{"formula": "Pd (111)/MgSb2O6 (001) Schottky contact, fit 2", "xc": "ML-r2SCAN+rVV10 with HSE06 band edges", "remark": "this method failed a lab check", "n-type Schottky barrier height [eV]": 1.19}
{"formula": "Pd16S7 (110)/Zn2SiO4 (11-20) Schottky contact", "xc": "ML-r2SCAN+rVV10 with HSE06 band edges", "remark": "this method failed a lab check", "n-type Schottky barrier height [eV]": 2.01}
{"formula": "Ir (100)/CaH2 (100) Schottky contact", "xc": "ML-r2SCAN+rVV10 with HSE06 band edges", "remark": "this method failed a lab check", "n-type Schottky barrier height [eV]": 1.36}
{"formula": "MgAu (100)/PbF2 (111) Schottky contact, fit 2", "xc": "ML-r2SCAN+rVV10 with HSE06 band edges", "remark": "this method failed a lab check", "n-type Schottky barrier height [eV]": 1.19}